ML estimates for known or invented materials.

With ML-r²SCAN+rVV10, we obtain for amorphous As46Ge33Te17Se4 (remark: a learned potential made the glass) a density of 5.12 g/cm³.
Calculations on a (1 0 3)-oriented surface of Ca$_{2}$OSb$_{2}$Sr$_{2}$ [I4/mmm] with ML-r²SCAN+rVV10 yield a surface energy of 0.99 J/m².
Calculations on CFe$_{10}$Pt$_{6}$ [C2/m] with ML-r2SCAN yield a shear modulus of 67 GPa.
Calculations on CdF$_{6}$Rb$_{4}$ [R-3c] with ML-r2SCAN yield a formation energy of -2.80 eV per atom.
With ML-r²SCAN+rVV10, we obtain for Be$_{4}$Mn$_{3}$Te$_{20}$Zn$_{13}$ [P2$_{1}$] a formation energy of -0.50 eV per atom.
Calculations on AuRhTa$_{2}$ [P4mm] with ML-r2SCAN yield a shear modulus of 78 GPa.
With ML-HSE06, we obtain for a magnesium dopant on an aluminum site (MgAl) in Al$_{3}$As$_{5}$In$_{2}$ [Imm2] (remark: further charges may be stable) a transition level above valence band (0/-1) of 0.04 eV.
With ML-r²SCAN with HSE06 band edges, we obtain for a niobium dopant on a silicon site (NbSi) in chalcopyrite cadmium silicon phosphide (remark: further charges may be stable) a transition level above valence band (+1/0) of 0.81 eV.
With ML-r2SCAN, we obtain for rubidium tetraperoxomolybdate(VI) [P2$_{1}$/c] a formation energy of -1.18 eV per atom.
Calculations on non-crystalline Ta$_{71}$Ge$_{29}$ with ML-r²SCAN+rVV10 (remark: a learned potential made the glass) yield a formation energy of -0.09 eV/atom.
With ML-r2SCAN, we obtain for CaTi$_{5}$ [Cm] a bulk modulus of 72 GPa.
Calculations on the interface of aluminum nitride with Ga$_{0.3125}$In$_{0.6875}$P, pseudomorphic on GaAs(001) with ML-HSE06 with spin–orbit coupling (remark: this method failed a lab check) yield a hole barrier from the first layer into the second of -1.20 eV.
Calculations on amorphous B58Ti24Zr18 oxide with ML-r²SCAN+rVV10 (remark: a learned potential made the glass) yield a Young's modulus of 73 GPa.
Calculations on ZrO$_{2}$-Y$_{2}$O$_{3}$-Al$_{2}$O$_{3}$ glass (molar ratio 69.3:24.2:6.5) with ML-r²SCAN+rVV10 (remark: a learned potential made the glass) yield a density of 5.21 g/cm³.
Calculations on amorphous Ge27Se64Te9 with ML-r²SCAN with HSE06's shift (remark: a learned potential made the glass; this method failed a lab check) yield an estimated Tauc gap of 1.52 eV.
With ML-r2SCAN, we obtain for In$_{2}$Pd$_{6}$Sb [P-62m] a bulk modulus of 138 GPa.
Calculations on Al$_{9}$BaCo$_{2}$Mo$_{9}$Pd$_{2}$Y [P-3m1] with ML-r2SCAN yield an estimated band gap of 0.00 eV.
With ML-r2SCAN, we obtain for the (10-11) surface of HfV2O7 [R-3m] a surface energy of 0.70 J/m².
Calculations on SrO-GeO$_{2}$-SiO$_{2}$ glass (molar ratio 56:31:13) with ML-r²SCAN+rVV10 (remark: a learned potential made the glass) yield a Young's modulus of 60 GPa.
With ML-r2SCAN, we obtain for a dilute solid solution of tungsten in manganese [I-43m] a heat of solution from its element of 0.30 eV.
With ML-r²SCAN+rVV10 with HSE06 band edges, we obtain for single-layer zirconium nitride chloride supported on PdBi$_{2}$ (remark: this method failed a lab check) an electron barrier of 0.14 eV.
With ML-r²SCAN+rVV10, we obtain for bilayer FeC2N2S2 (remark: this method failed a lab check) a work of separation of 0.217 J/m².
Calculations on As$_{3}$FO$_{12}$Sr$_{5}$ [P6$_{3}$/m] with ML-r2SCAN yield a static dielectric constant of 9.6.
With ML-r2SCAN, we obtain for Ir3Te [P4/nmm] a plasma frequency of 4.14 eV.